At the ML-r²SCAN level, palladium tin phosphide (Pd7SnP2) (space group I4/mmm) shows an interband ε2 (5 eV) of 6.36. According to ML-r²SCAN, lanthanum dysprosium zirconium nitride (LaDyZrN3) (space group P21/m) has an interband ε2 (5 eV) of 6.23. At the ML-r²SCAN level, YMg2Al5 (space group I4/mmm) shows an interband ε2 (5 eV) of 4.26. At the ML-r²SCAN level, beryllium molybdenum silicide (BeMo4Si3) (space group I4/mcm) shows an interband ε2 (5 eV) of 11.9. According to ML-r²SCAN, intermetallic Sr3Mg3Pd2 (space group P-62m) has an interband ε2 (5 eV) of 2.22. According to ML-r²SCAN, intermetallic Ca3Cu9Mg2 (space group Immm) has an interband ε2 (5 eV) of 3.72. According to ML-r²SCAN, intermetallic Zr2NiGa3 (space group P3m1) has an interband ε2 (5 eV) of 12.2. According to ML-r²SCAN, hafnium selenide (Hf2Se) (space group Pnnm) has an interband ε2 (5 eV) of 9.5. According to ML-r²SCAN, intermetallic Sc4InMo2Pd29 (space group P4/mmm) has an interband ε2 (5 eV) of 6.78. At the ML-r²SCAN level, AlAu6Cu5InSc6 (space group Cmmm) shows an interband ε2 (5 eV) of 8.5. According to ML-r²SCAN, YPt3Al2 (space group P6/mmm) has an interband ε2 (5 eV) of 6.39. At the ML-r²SCAN level, intermetallic TiPtZn3 (space group P21/m) shows an interband ε2 (5 eV) of 9.9. At the ML-r²SCAN level, zirconium potassium antimonide (Zr2KSb3) (space group P-4m2) shows an interband ε2 (5 eV) of 9.4. According to ML-r²SCAN, barium iridium boride (Ba7Ir12B12) (space group R-3m) has an interband ε2 (5 eV) of 7.17. According to ML-r²SCAN, Co6In2B (space group Fm-3m) has an interband ε2 (5 eV) of 8.7. At the ML-r²SCAN level, O2P2ScZr7 (space group Pnc2) shows an interband ε2 (5 eV) of 8.6. According to ML-r²SCAN, MgHfZrAg (space group P4mm) has an interband ε2 (5 eV) of 5.48. According to ML-r²SCAN, ordered Sr1.5Ca0.5Zn3Ag4Bi (space group P312) has an interband ε2 (5 eV) of 4.23. At the ML-r²SCAN level, intermetallic Y2Ru2Al (space group Immm) shows an interband ε2 (5 eV) of 6.32. At the ML-r²SCAN level, intermetallic Y2CuGa3 (space group Fmmm) shows an interband ε2 (5 eV) of 9.8. According to ML-r²SCAN+rVV10, intermetallic PtAu2 (space group Cmcm) has an interband ε2 (5 eV) of 5.52. At the ML-r²SCAN level, intermetallic ErHo2Ga9 (space group R-3m) shows an interband ε2 (5 eV) of 6.76. At the ML-r²SCAN level, intermetallic SrY4Au5 (space group P4/mmm) shows an interband ε2 (5 eV) of 6.39. At the ML-r²SCAN level, calcium lanthanum tin arsenide (CaLaSn2As2) (space group P-3m1) shows an interband ε2 (5 eV) of 8.00.